Estimates for ideal, clean interfaces

When the VTc(100)/TmTl(100) interface is calculated with estimated r2SCAN+rVV10, the work of separation is 3.41 J/m².